Estimates for ideal, clean interfaces

[estimated r2SCAN+rVV10] I4/mcm Mo5Si3(110) on R-3m NaHF2(01-12) (remark: this method failed a lab check: work of separation): work of separation (WoS) = 0.95 J/m²
[estimated r2SCAN+rVV10] cubic La(111) on a cubic BP(100) substrate (remark: this method failed a lab check: work of separation): work of separation (WoS) = 3.27 J/m²